Task: estimate the ML-r²SCAN result for FeCrCu (R3, rhombohedral).
Answer: total magnetic moment per atom 0.09 μB per atom

Task: estimate the ML-r²SCAN result for Ba2PtSn2 (C2/m).
Answer: unscreened intraband plasma energy 2.6 eV